Estimated by a model fitted to DFT

monoclinic HfO2 in P21/c, Cu on Hf's site next to Ta on Hf's site / surrogate HSE06 hybrid DFT / association energy ((Cu_Hf-Ta_Hf)^• from Cu_Hf^× + Ta_Hf^•, positive = bound): 0.24 eV
alpha-Al2O3 in R-3c, pair made of S replacing O and Te replacing O / ML-estimated HSE06 hybrid DFT / association energy ((S_O-Te_O)^× from S_O^× + Te_O^×, positive = bound): 0.52 eV
β-Ga2O3 in C2/m, pair made of Fe replacing Ga and Cr in an interstitial position / ML-predicted HSE06 hybrid DFT / association energy ((Fe_Ga-Cr_i)^• from Fe_Ga^× + Cr_i^•, positive = bound): 0.47 eV
4H-SiC, pair made of Cl replacing C and Cl replacing C / ML-HSE06 hybrid DFT / association energy (Fermi level at the conduction band minimum, positive = bound): 0.63 eV
Si, pair made of a substitutional Pt impurity and Fe in an interstitial position / estimated HSE06 hybrid DFT / association energy ((Pt_Si-Fe_i)^• from Pt_Si^× + Fe_i^•, positive = bound): 0.71 eV
low quartz (SiO2), pair made of Nb replacing Si and a Si monovacancy / ML-HSE06 hybrid DFT / association energy ((Nb_Si-V_Si)′′′ from Nb_Si^× + V_Si′′′, positive = bound): 3.96 eV
GaN, pair made of Re replacing Ga and Sc replacing Ga / surrogate HSE06 hybrid DFT / association energy (Fermi level at the valence band maximum, positive = bound): 0.03 eV
AlN, pair made of Ca replacing Al and Cl replacing N / ML-HSE06 hybrid DFT / association energy ((Ca_Al-Cl_N)′ from Ca_Al′ + Cl_N^×, positive = bound): 0.46 eV